Nb(110) on CaTiO3(100) (orthorhombic perovskite structure)
functional: ML-r2SCAN+rVV10 with HSE06 band edges
electron barrier: 0.0 eV

Au (001) on CeO2 (111)
functional: ML-r2SCAN+rVV10 with HSE06 band edges
electron barrier: 1.0 eV

Re (0001) on PbF2 (111)
functional: ML-r2SCAN+rVV10 with HSE06 band edges
electron barrier: 2.3 eV

Tl (0001) on Ta3N5 (011)
functional: ML-r2SCAN+rVV10 with HSE06 band edges
electron barrier: 0.0 eV